Machine-learning estimates, not calculations

We ran surrogate r²SCAN+rVV10 on NdCd (111)/TbMg (111) and found that its work of separation is 2.41 J/m².
When Im-3m Nb(110) on P4/mmm FePt(101) is calculated with surrogate r²SCAN+rVV10, the work of separation is 4.55 J/m².
We ran surrogate r²SCAN+rVV10 on CoSi (111)/CaMg₂Sb₂ (0001) (remark: this method failed a lab check: work of separation) and found that its work of separation is 1.94 J/m².
When the interface between Pd (001) and tetragonal zirconia-type HfO₂ (101) is calculated with surrogate r²SCAN+rVV10 (remark: this method failed a lab check: a work of adhesion's change between two substrates), the work of separation is 1.36 J/m².
We ran surrogate r²SCAN+rVV10 on tetragonal MoO₂ (001)/AlB2-type YSi₂ (101̄0) and found that its work of separation is 1.32 J/m².
When Fm-3m BaSe(100) on P42/mnm MgSb2O6(001) is calculated with surrogate r²SCAN+rVV10, the work of separation is 1.82 J/m².
We ran surrogate r²SCAN+rVV10 on C2 Ni5Ge3(110) on P-3m1 ZrS2(0001) (remark: this method failed a lab check: work of separation) and found that its work of separation is 1.05 J/m².
When Ba₂HfS₄ (001)/Na₃OCl (100) is calculated with surrogate r²SCAN+rVV10, the work of separation is 0.67 J/m².
When TaAs (001)/ZrRh₃ (110) is calculated with surrogate r²SCAN+rVV10, the work of separation is 4.92 J/m².
We ran surrogate r²SCAN+rVV10 on the interface between Mg (0001) and Nb-terminated NbB₂ (0001) (remark: this method has passed no lab check, and failed one on pairs that react) and found that its work of separation is 3 J/m².
We ran surrogate r²SCAN+rVV10 on Ni₃Ge (110)/Mo (110) and found that its work of separation is 5.13 J/m².
We ran surrogate r²SCAN+rVV10 on Ga₂AsP (112) [zincblende (110)]/cubic ZnS (110) and found that its work of separation is 1.53 J/m².
We ran surrogate r²SCAN+rVV10 on Tc (101̄1)/Ti₂AlN (0001) and found that its work of separation is 5.85 J/m².
We ran surrogate r²SCAN+rVV10 on HoTl (110)/CuAlS₂ (110) (remark: this method failed a lab check: work of separation) and found that its work of separation is 1.64 J/m².
We ran surrogate r²SCAN+rVV10 on RbLaO₂ (0001)/cubic GeTe (111) and found that its work of separation is 0.34 J/m².
We ran surrogate r²SCAN+rVV10 on P63/mmc MnAs(10-10) on Pm-3m TaIr3(100) and found that its work of separation is 3.38 J/m².
We ran surrogate r²SCAN+rVV10 on MgCu₂ (111)/NbSi₂ (0001) and found that its work of separation is 4.16 J/m².
When YScO₃ (110)/Si₂N₂O (110) is calculated with surrogate r²SCAN+rVV10, the work of separation is 2.56 J/m².
We ran surrogate r²SCAN+rVV10 on TaAs (101)/Na (100) and found that its work of separation is 1.49 J/m².
When ScS (100)/Cu₃Al (001) is calculated with surrogate r²SCAN+rVV10, the work of separation is 1.53 J/m².
We ran surrogate r²SCAN+rVV10 on Ta₂GaC (0001)/TiO₂ (101) [P4₂/mnm] (remark: this method failed a lab check: work of separation) and found that its work of separation is 3.09 J/m².
We ran surrogate r²SCAN+rVV10 on Sc₃InN (110)/MgB₂ (101̄1) and found that its work of separation is 2.02 J/m².
When Zr₅Te₄ (110)/YGe₃ (010) is calculated with surrogate r²SCAN+rVV10, the work of separation is 1.4 J/m².
We ran surrogate r²SCAN+rVV10 on Im-3m Mo(110) on Pnma SrSnO3(001) (remark: this method failed a lab check: work of separation) and found that its work of separation is 3.11 J/m².
We ran surrogate r²SCAN+rVV10 on TeO₃ (011̄2)/ZnO₂H₂ (001) and found that its work of separation is 2.65 J/m².
We ran surrogate r²SCAN+rVV10 on TaAs (103)/Pt₃Ge₂ (100) and found that its work of separation is 2.44 J/m².
When MgSiAs₂ (110)/CaMg₂N₂ (101̄1) is calculated with surrogate r²SCAN+rVV10, the work of separation is 0.89 J/m².
When SrAl₄O₇ (100)/monoclinic Al₂O₃ (100) is calculated with surrogate r²SCAN+rVV10, the work of separation is 0.79 J/m².
We ran surrogate r²SCAN+rVV10 on VB₂ (101̄1)/Ru (0001) and found that its work of separation is 4.36 J/m².
We ran surrogate r²SCAN+rVV10 on Fm-3m Ca(111) on R-3m PdCoO2(0001) and found that its work of separation is 5.23 J/m².
When Y₂BiO₂ (101)/Ta₂N (112̄1̄) is calculated with surrogate r²SCAN+rVV10, the work of separation is 1.82 J/m².
We ran surrogate r²SCAN+rVV10 on NiSi₂ (111)/Ti₃O (0001) and found that its work of separation is 3.92 J/m².